Estimated by a model fitted to DFT

In(101) on PbWO4(001) (scheelite structure) by ML-predicted r2SCAN+rVV10 (remark: this method failed a lab check: a work of adhesion's change between two substrates) => ideal work of separation 0.46 J/m²
P42/mnm TaO2(101)/Cmcm CaAg(001) stack by ML-predicted r2SCAN+rVV10 => ideal work of separation 1.44 J/m²
Pm-3m TbMg(110)/Fm-3m Pt(100) stack by ML-predicted r2SCAN+rVV10 => ideal work of separation 4.97 J/m²
Pm-3m BaNbO3(111)/Imma BaAg2(011) stack by ML-predicted r2SCAN+rVV10 => ideal work of separation 1.33 J/m²